Machine-learning estimates, not calculations

{"compound": "Sc2Si2O7 (010) [C2/m]/TiO2 (101) [P42/mnm] stack", "method": "ML-estimated r²SCAN+rVV10", "work of separation [J/m²]": 1.14}
{"compound": "P63/mmc Zr2InN(0001) on P41212 SiO2(100)", "method": "ML-estimated r²SCAN+rVV10", "remark": "this method failed a lab check: work of separation", "work of separation [J/m²]": 3.04}
{"compound": "TaTe4 (100) [P4/mcc]/Bi2MgO6 (100) [P42/mnm] stack", "method": "ML-estimated r²SCAN+rVV10", "remark": "this method failed a lab check: work of separation", "work of separation [J/m²]": 1.17}
{"compound": "Pnma Ca2Si(100) on P-4m2 HgCdTe2(001) [zincblende (100)]", "method": "ML-estimated r²SCAN+rVV10", "work of separation [J/m²]": 1.34}
{"compound": "NiAl(110) on BaO(110) (rock salt structure)", "method": "ML-estimated r²SCAN+rVV10", "remark": "this method failed a lab check: a work of adhesion's change between two substrates", "work of separation [J/m²]": 1.32}
{"compound": "ThRh3 (110) [Pm-3m]/NaCl (100) [Fm-3m] stack", "method": "ML-estimated r²SCAN+rVV10", "remark": "this method failed a lab check: work of separation", "work of separation [J/m²]": 0.82}
{"compound": "CuInS2 (101) [I-42d]/CuGaS2 (103) [I-42d] stack", "method": "ML-estimated r²SCAN+rVV10", "work of separation [J/m²]": 1.06}
{"compound": "GaN (11-20) [P63mc]/CaCN2 (01-12) [R-3m] stack", "method": "ML-estimated r²SCAN+rVV10", "work of separation [J/m²]": 0.8}